Estimated by a model fitted to DFT

formula & method & remark & interfacial work of separation [J m⁻²] \\
\hline
P6422 TaSi2(10-10) on Fm-3m PtIn2(111) & ML-predicted r2SCAN+rVV10 & - & 2.07 \\
R-3c LaCuO3(01-12) on P-421c Pd4S(110) & ML-predicted r2SCAN+rVV10 & - & 2.64 \\
P4/mmm TaRu(111) on Fm-3m Pt(110) & ML-predicted r2SCAN+rVV10 & - & 6.72 \\
P212121 As2O5(101) on P42/mnm MnF2(100) & ML-predicted r2SCAN+rVV10 & - & 0.53 \\
P-3m1 TiSe2(0001) on Fm-3m PbSe(110) & ML-predicted r2SCAN+rVV10 & this method failed a lab check: work of separation & 0.43 \\
Immm Nb3B4 (001)/P2_1/m titanium trisulfide (10-1) interface & ML-predicted r2SCAN+rVV10 & this method failed a lab check: work of separation & 3.77 \\
R3m BaTiO3(11-20) on P-4m2 AlGaAs2(112) [zincblende (110)] & ML-predicted r2SCAN+rVV10 & - & 1.41 \\
interface between platinum (111) and calcium hexaboride-type yttrium hexaboride (111) & ML-predicted r2SCAN+rVV10 & this method has passed no lab check, and failed one on pairs that react & 3.56 \\